Estimates, from a fitted model

Columns: ML-estimated hardness [GPa]; ML-estimated shear modulus [GPa]; ML-estimated formation enthalpy [eV/atom]
Cd3Ca3Si5C2: 4.55, 43, -0.22
titanium niobium carbide Ti0.07Nb0.93C: 27.2, 200, -0.73
Yb2B: 2.08, 19, -0.32
TbHg2 intermetallic: 1.51, 33, -0.53
samarium strontium boride Sm0.19Sr0.81B6: 28.6, 120, -0.44
samarium calcium aluminum telluride Sm2CaAl2Te7 (I4/mmm, No. 139): 2.24, 20, -1.25
AlSiW: 10.3, 130, -0.30
Zr0.99Cu0.01 intermetallic: 1.38, 37, -0.06